Estimates from a network trained on simulations for materials that may not exist.

formula	space group	case	theory	remark	result
a-As14P7Sb8Se71	-	-	ML-r²SCAN+rVV10	a learned potential made the glass	per-atom formation energy -0.02 eV/atom
CuPd(110) on top of ZrSi2(111) (C49 structure)	-	-	ML-r²SCAN+rVV10	this method failed a lab check	interface separation energy 3.38 J/m^2
In0.3125Ga0.6875As0.3125Sb0.6875/AlGaSb (Al content 37.5%) interface, coherently strained to (001)-oriented InP	-	-	ML-HSE06 with spin–orbit coupling	this method failed a lab check	conduction band discontinuity ΔEc (positive if higher in Al0.375Ga0.625Sb) 0.45 eV
La4O4MoS2	Amm2, #38	evaluated at temperature T = 300 K	ML-r²SCAN	-	monoisotopic lattice thermal conductivity 7.1 W/(m K)